Rough figures, taken from calculations and perturbed at random

monoclinic hafnium oxide [P2_1/c, monoclinic], defect pair of nitrogen on the oxygen site and titanium on the hafnium site (N_O–Ti_Hf) by approximate hybrid DFT (HSE06) -> (2+/1-) thermodynamic transition level above the valence band edge 2.14 eV